Surrogate-model predictions

We ran ML-predicted hybrid DFT (HSE06) on Si on Hf's site next to interstitial vanadium (V, which isn't a vacancy) in monoclinic HfO2 (space group P21/c) and found that its binding energy (positive if they attract) (Fermi level at the host's own trapped hole's level) is 0.89 eV.

When Cl in place of one C atom next to a N atom occupying a Si site in 4H-SiC is calculated with ML-HSE06, the complex binding energy, Cl_C(0) + N_Si(0) → Cl_C–N_Si(0) is 3.48 eV.